{"formula": "Pt3Cu", "sg": "P63/mmc, #194", "xc": "ML-r2SCAN", "elastic constant (C11) [GPa]": 358}